These calculated values have been blurred a little, so none is exact

Vacancy-mediated Si_In (V_In partner) with charge -2 in In2O3 (Ia-3) (bixbyite) was studied in approximate r2SCAN, where its kinetic barrier to long-range diffusion (in all three dimensions) equals 2.16 eV.

An empty O lattice site adjacent to C on the N sublattice in Si2N2O (Cmc21) was studied in approximate HSE06, where its binding energy of the +2 complex equals 0.12 eV.

The Si_Al-V_N pair in wurtzite AlN (P63mc) was studied in approximate HSE06, where its reaction energy gain for Si_Al(+1) + v_N(-2) → Si_Al–v_N(-1) equals 1.8 eV.

Within approximate HSE06, the 1NN complex of Al at a site normally held by Sc with a vacancy on the Sc sublattice in cubic Sc2O3 (Ia-3) (remark: the host may rearrange around Al_Sc–v_Sc(+1)) is found to have a ε(+1/0) referenced to the valence band edge of 0.89 eV.

A F atom occupying a C lattice site adjacent to a vanadium atom occupying a Si lattice site in 4H-SiC was studied in approximate DFT-HSE06, where its transition level above valence band (0/-1) equals 2.36 eV.

Within approximate HSE06, substitutional C on the N site and C occupying one N site on neighbouring sites in h-BN (P63/mmc) is found to have an association energy for C_N(0) + C_N(+1) → C_N–C_N(+1) of 0.15 eV.

Within approximate HSE06, the Hf_La-Hf_La complex in hexagonal La2O3 (P-3m1) is found to have a binding energy when E_F lies at the conduction band's bottom of 0.67 eV.

The first-neighbour pair formed by an extra O atom between lattice sites and one O atom in an interstitial position in monoclinic HfO2 was studied in approximate HSE06, where its pair binding energy at total charge +2 equals 0.26 eV.

A F_S substitution paired with phosphorus at a sulfur site in molybdenite (MoS2) (P63/mmc) was studied in approximate HSE06, where its binding energy (Fermi level at the conduction band's bottom) equals 0.3 eV.

P_As–V_As pair in the +1 charge state in GaAs (zinc-blende) was studied in approximate r2SCAN, where its migration enthalpy (in all three dimensions) equals 3.04 eV.

Within approximate HSE06, the Li-on-Zn substitution with Si at a site normally held by Ga as its nearest neighbour in InGaZnO4 (P2/m) (an ordered alloy) is found to have a reaction energy gain for Li_Zn(0) + Si_Ga(+1) → Li_Zn–Si_Ga(+1) of 0.12 eV.

Within approximate HSE06, the first-neighbour pair formed by substitutional N on the C site and Ge on the C sublattice in diamond is found to have a +1/0 level, VBM-referenced of 3.83 eV.

The +1 state of the Cu interstitial in zircon, ZrSiO4 was studied in approximate HSE06, where its migration barrier (along [0 0 1]) equals 0.46 eV.

The Fe_Ga-V_N complex in wurtzite GaN was studied in approximate HSE06, where its pair binding energy at total charge +2 equals 0.51 eV.

P in place of one Si atom beside Au on the Si site in diamond cubic Si (Fd-3m) was studied in approximate HSE06, where its reaction energy gain for Au_Si(-1) + P_Si(+1) → Au_Si–P_Si(0) equals 0.76 eV.

Within approximate r2SCAN, the +4 state of C in interstitial configuration in hafnon, HfSiO4 is found to have a migration barrier (along [0 0 1]) of 2.49 eV.

Within approximate HSE06, an O_N substitution next to Si substituting for N in beta-Si3N4 (P63/m) is found to have a transition level above valence band (0/-1) of 3.89 eV.

The F_O substitutional defect adjacent to one Sr atom in place of a host Zr atom in monoclinic ZrO2 (P21/c) was studied in approximate HSE06 (remark: the host may rearrange around F_O–Sr_Zr(+2); the host may rearrange around F_O–Sr_Zr(+1)), where its ε(+2/+1) − E_V equals 0.3 eV.

Within approximate r2SCAN, mobile interstitial S in the 0 charge state in GeO2 (P42/mnm) (rutile) is found to have a migration enthalpy (along [0 0 1]) of 0.88 eV.

A single Ga atom replacing Ge with one N atom in place of a host Ge atom as its nearest neighbour in diamond-cubic Ge (Fd-3m) was studied in approximate HSE06, where its binding energy with pair and constituents neutral equals 1.04 eV.

Within approximate r2SCAN, the +2 state of diffusing Ni interstitials in Y3Al5O12 (Ia-3d) (garnet, unpaired electrons: 2) is found to have a long-range migration barrier (in all three dimensions) of 0.76 eV.

An In_Cd substitution paired with substitutional Na on the Cd sublattice in sphalerite-type CdTe was studied in approximate HSE06, where its reaction energy gain for In_Cd(+1) + Na_Cd(-1) → In_Cd–Na_Cd(0) equals 0.41 eV.

Within approximate r2SCAN, the -1 state of diffusing As interstitials in cuprite Cu2O (remark: The lowest form's or the saddle's largest moves, in the smaller cell and then in HSE06, add up to over 0.8 Å, so HSE06's value is less sure) is found to have a migration barrier (in all three dimensions) of 0.72 eV.

A nearest-neighbor pair of a H_i interstitial and an O atom occupying an As site in cubic AlAs was studied in approximate HSE06, where its binding energy (positive if they attract) (O_As(+1) + H_i(-1) → O_As–H_i(0)) equals 2 eV.

Within approximate r2SCAN, the interstitial Ru atom in the +2 charge state in rutile SnO2 (remark: At the highest saddle the closed shell isn't the lowest electronic state; If the spin changes on the way, to 2 unpaired electrons, the barrier in r2SCAN could be as low as 1.88 eV) is found to have a rate-limiting migration barrier (in all three dimensions) of 2.69 eV.

The nearest-neighbour pair of one H atom in an interstitial position and C substituting for O in HfZrO4 (Pc) (an ordered alloy) was studied in approximate HSE06, where its CBM-referenced depth of ε(+3/+1) equals 2.54 eV.

Within approximate HSE06, the F_O-V_Si complex in α-quartz SiO2 is found to have a position of the -1/-2 level above the VBM of 4.57 eV.

Within approximate HSE06, a nearest-neighbor pair of the Ti vacancy and a F_O substitution in rutile TiO2 (P42/mnm) (remark: sensitive to the host's soft mode; F_O–v_Ti can rearrange into a lower defect) is found to have an energy gain upon F_O(+1) + v_Ti(-4) → F_O–v_Ti(-3) of 0.64 eV.

One C atom in place of a host Al atom in the first coordination shell of the La-on-Al substitution in alpha-Al2O3 (R-3c) was studied in approximate HSE06, where its Fermi-level-dependent binding energy at mid-gap equals 0.76 eV.

Within approximate HSE06, N at an O site beside N at an O site in beta-Ga2O3 (C2/m) is found to have a E(+2/0) − E_VBM of 2.21 eV.

Within approximate HSE06, the Al_Zn-H_i complex in wurtzite ZnO is found to have a binding energy at E_F = mid-gap of -0.42 eV.

Within approximate HSE06, the C interstitial, q = -2 in BeO (wurtzite) is found to have a diffusion barrier (in all three dimensions) of 1.34 eV.